Sn$_{2}$SiSe$_{6}$ (space group I$\bar{4}$2d, tetragonal) by ML-DD-r²SCANH with spin-orbit coupling -> excess of the least direct gap over the band gap by DD-r2SCANH 0.016 eV
TbAl(BO$_{3}$)$_{2}$ (space group C2, monoclinic) by ML-DD-r²SCANH with spin-orbit coupling (remark: 4f levels left out) -> excess of the least direct gap over the band gap by DD-r2SCANH 0.149 eV
Sr$_{3}$Al$_{2}$Si$_{3}$O$_{12}$ (space group Ia$\bar{3}$d, cubic) by ML-DD-r²SCANH with spin-orbit coupling -> excess of the least direct gap over the band gap by DD-r2SCANH 0.002 eV
samarium tantalate (SmTaO$_{4}$) (space group Pna2$_{1}$, orthorhombic) by ML-DD-r²SCANH with spin-orbit coupling (remark: 4f levels left out) -> excess of the least direct gap over the band gap by DD-r2SCANH 0.037 eV
LiCa$_{2}$IO$_{6}$ (space group Fm$\bar{3}$m, cubic) by ML-DD-r²SCANH with spin-orbit coupling -> excess of the least direct gap over the band gap by DD-r2SCANH 0.075 eV
MnBaF$_{6}$ (manganese barium fluoride) (space group R$\bar{3}$, rhombohedral) by ML-DD-r²SCANH with spin-orbit coupling -> excess of the least direct gap over the band gap by DD-r2SCANH 0.018 eV
KZnHF$_{2}$ (space group Pmma, orthorhombic) by ML-DD-r²SCANH -> excess of the least direct gap over the band gap by DD-r2SCANH 0.486 eV
NaBaSbS$_{3}$ (space group P2$_{1}$/c, monoclinic) by ML-DD-r²SCANH -> excess of the least direct gap over the band gap by DD-r2SCANH 0.047 eV
La$_{2}$ReO$_{5}$ (lanthanum rhenium oxide) (space group I4/m, tetragonal) by ML-DD-r²SCANH with spin-orbit coupling -> excess of the least direct gap over the band gap by DD-r2SCANH 0.036 eV
sodium hexafluoroniobate (NaNbF$_{6}$) (space group R$\bar{3}$, rhombohedral) by ML-DD-r²SCANH with spin-orbit coupling -> excess of the least direct gap over the band gap by DD-r2SCANH 0.007 eV
FrBa$_{2}$Li$_{2}$ReO$_{8}$ (space group Fm$\bar{3}$m, cubic) by ML-DD-r²SCANH with spin-orbit coupling -> excess of the least direct gap over the band gap by DD-r2SCANH 0.034 eV
LiSr$_{2}$IO$_{6}$ (space group Cmmm, orthorhombic) by ML-DD-r²SCANH with spin-orbit coupling -> excess of the least direct gap over the band gap by DD-r2SCANH 0.035 eV
Pb$_{2}$PtSi$_{2}$O$_{7}$ (space group Fddd, orthorhombic) by ML-DD-r²SCANH with spin-orbit coupling -> excess of the least direct gap over the band gap by DD-r2SCANH 0.020 eV
SrMnHf$_{2}$S$_{6}$ (strontium manganese hafnium sulfide) (space group R$\bar{3}$m, rhombohedral) by ML-DD-r²SCANH with spin-orbit coupling -> excess of the least direct gap over the band gap by DD-r2SCANH 0.066 eV
lanthanum orthoantimonate (LaSbO$_{4}$) (space group Pbcm, orthorhombic) by ML-DD-r²SCANH with spin-orbit coupling -> excess of the least direct gap over the band gap by DD-r2SCANH 0.042 eV
ordered Cs$_{0.25}$K$_{0.75}$VMoO$_{6}$ (space group Cm, monoclinic) by ML-DD-r²SCANH with spin-orbit coupling -> excess of the least direct gap over the band gap by DD-r2SCANH 0.020 eV